* Pb9(ClO4)2F16 (R-3): ML-r2SCAN+rVV10 (remark: without LO-TO splitting) highest phonon wavenumber at q = 0 (without LO–TO splitting) 974 1/cm
* potassium in ruthenium at 850 K: ML-r2SCAN grain boundary segregation free energy -1.69 eV
* amorphous Si1O0.8N0.8 on Si: ML-r2SCAN with hybrid band edges (remark: a learned potential made the glass; this method failed a lab check) conduction-edge offset (insulator minus the semiconductor) 2.35 eV
* TaMo3Se5 (C2/m, monoclinic): ML-r2SCAN+rVV10 B_0 67 GPa
* In6SnGe4S9 (P-3m1): ML-r2SCAN and r2SCAN+rVV10 static dielectric constant κ 20.2
* MgSn2As2 (R-3m, rhombohedral), (0001) facet: ML-r2SCAN+rVV10 specific surface energy 0.36 J/m2
* As35S49Sb16 glass: ML-r2SCAN+rVV10 (remark: a learned potential made the glass) formation energy per atom -0.08 eV per atom
* Lu4Ir7Ru (Fd-3m): ML-r2SCAN, from the Fermi surface direction-averaged plasma frequency 2.68 eV
* PdSn4 deposited on AlN(0001): ML-r2SCAN energy per unit interface area 1.74 J/m2
* Sc6GaTe5 (C2/m): ML-r2SCAN+rVV10 enthalpy of formation -1.26 eV per atom
* MgInO(BO3) (Pnma, orthorhombic): ML-HSE06 estimated band gap E_g 4.62 eV
* β-Ga0.75Al1.25O3/β-Ga0.5Al1.5O3, (001) orientation, at the in-plane lattice constant of β-Al0.75Ga1.25O3: an ML model of a dielectric-dependent hybrid + spin-orbit coupling (remark: this method failed a lab check) CBM of the second layer relative to the first layer 0.18 eV